| Compound | Symmetry | Functional | Birefringence Δn at 589 nm |
|---|---|---|---|
| Na5Mg5Br9Cl6 | Pnma | ML-r²SCAN shifted to the HSE06 gap | 0.0066 |
| orthorhombic MgRhTiO(PO$_{4}$)$_{2}$ | Pnma, no. 62 | ML-r²SCAN+U shifted to the HSE06 gap | 0.209 |
| tetragonal Ca$_{5}$TiGe$_{3}$O$_{13}$ | P$\bar{4}$m2, no. 115 | ML-r²SCAN shifted to the HSE06 gap | 0.0214 |
| trigonal strontium silver aluminum fluoride (SrAgAlF$_{6}$) | P$\bar{3}$1c, no. 163 | ML-r²SCAN shifted to the HSE06 gap | 0.0109 |
| CuAlH4 | I-4 | ML-r²SCAN shifted to the HSE06 gap+SOC | 0.052 |
| tetragonal Li$_{2}$BaGeS$_{4}$ | I$\bar{4}$2m, no. 121 | ML-r²SCAN+rVV10 shifted to the HSE06 gap | 0.0231 |
| tetragonal barium indium niobate | P4mm, no. 99 | ML-r²SCAN shifted to the HSE06 gap | 0.026 |
| monoclinic potassium sodium zinc chloride (KNaZnCl$_{4}$) | P2$_{1}$/m, no. 11 | ML-r²SCAN+rVV10 shifted to the HSE06 gap | 0.0195 |